Estimated by a model fitted to DFT

elemental silicon, selenium–antimony complex (Se_Si–Sb_Si) / ML-predicted HSE06 / binding energy (positive if they attract) (Sb_Si(+1) + Se_Si(0) + e⁻ → Sb_Si–Se_Si(0)): 0.78 eV
hexagonal lanthanum sesquioxide, nitrogen–iodine complex (N_O–I_O) / surrogate HSE06 / binding energy (positive if they attract) (I_O(+1) + N_O(+3) → I_O–N_O(+4)): 0.69 eV
moly disulfide (P6₃/mmc), aluminum hopping between interstitial positions, bulk 2H, 3+ charge state / ML-predicted HSE06 / migration barrier: 1.26 eV
gallium monoarsenide, tin–aluminum complex (Sn_Ga–Al_Ga) / estimated HSE06 / binding energy (positive if they attract) (between neutral defects): -0.01 eV